Estimates from a network trained on simulations for real and hypothetical materials (not first-principles results).

At the ML-r2SCAN+rVV10 level, melt-quenched amorphous GeO₂-Ta₂O₅-TiO₂ (molar ratio 60.9:14.9:24.1) (remark: a learned potential made the glass) shows a Young's modulus E of 66 GPa.

According to ML-r2SCAN+rVV10, amorphous Te63Ta37 oxide (remark: a learned potential made the glass) has a Young's modulus E of 60 GPa.